The numbers that follow are not calculations or measurements: all are machine-learned estimates of what the specified method would give. Some random noise has been added.

The short answer is that the estimated hybrid DFT (HSE06) binding energy Eb (neutral defects, positive = bound) for an iron–iron defect pair (Fe_i–Fe_Sr) in antiferrodistortive TiSrO3 is about 2.6 eV.
The value we adopt for the estimated hybrid DFT (HSE06) complex binding energy (energy cost of separating the pair) for neutral defects of a pair made of W at an interstitial site and C at an interstitial site in ZnTe is about 3.70 eV.
For the trap binding energy (last interstitial only, all species neutral, positive if trapped) of the dopant-decorated vacancy Sn2V in Ge after capturing an interstitial niobium atom, estimated hybrid DFT (HSE06) yields 2.7 eV.
For an interface holding oxygen at 8.9 atoms per nm² between Bi(0001) and tungsten carbide-type TaN(10-10) (remark: not checked against measurements), the relaxed interfacial work of separation expected from estimated DFT (r2SCAN) is about 0.66 J/m^2.
The estimated DFT (r2SCAN) best-site segregation energy (interface minus semiconductor interior) for an interstitial carbon atom at the interface of VSi<sub>2</sub> on Ge(111) (remark: an idealized interface) is about -3.86 eV.
The pairing energy (neutral pair from neutral constituents, energy released on pairing) that estimated hybrid DFT (HSE06) assigns to the S-Sc pair (S_{N}–Sc_{B}) in h-boron nitride is about 2.2 eV.
Estimated relaxed film-substrate work of separation for Ni(001) on baddeleyite-type HfO<sub>2</sub>(001) with titanium at 0.56 monolayer coverage between them (remark: this method failed a lab check: a work of adhesion's change between two substrates) (estimated r2SCAN+rVV10): 3.4 J/m^2.
This section concerns the platinum-aluminum pair (Pt_i–Al_i) in diamond-cubic Ge (Fd-3m), whose binding energy of the complex (positive if bound) for neutral defects in estimated hybrid DFT (HSE06) is 1.5 eV.
The table lists the estimated hybrid DFT (HSE06) pair binding energy for neutral defects (positive = bound) for the phosphorus-cobalt pair (P(Si)–Coᵢ) in zinc-blende SiGe (ordered alloy structure) as 0.34 eV.
System: a manganese–bismuth defect pair (Mn_{Ge}–Bi_{Ge}) in α-Ge; functional: estimated hybrid DFT (HSE06); binding energy (positive if they attract) (between neutral defects): 1.3 eV.
For the trapping energy (energy released when the neutral cluster binds one more neutral interstitial) for the complex formed when a single lithium interstitial joins the Zn2V cluster in germanium, the estimated hybrid DFT (HSE06) value is 1.4 eV.
With estimated DFT (r2SCAN), the best-site segregation energy (interface minus semiconductor interior) for interstitial scandium at the boundary between Si(111) and a film of TiGe<sub>2</sub> (remark: an idealized interface) is about -2.25 eV.
Density functional theory with estimated DFT (r2SCAN) puts the segregation energy per atom (most stable interface position minus a position inside the semiconductor) for an interface between ScCo and SiGe(001) containing an extra carbon atom between lattice sites (remark: an idealized interface) at -2.7 eV.
Applied to the Au(001)-on-YF<sub>3</sub>(111) interface carrying 5.0 atoms of sulfur per square nanometre (remark: this method failed a lab check: a work of adhesion's change between two substrates), estimated r2SCAN+rVV10 gives the relaxed separation energy per unit area as about 0.5 J/m^2.
We report the estimated DFT (r2SCAN) segregation energy (minimum dopant energy over interface sites minus its energy within the semiconductor) for an interface between ScAg and Si(110) containing substitutional phosphorus on the Si site (remark: an idealized interface) as -1.23 eV.
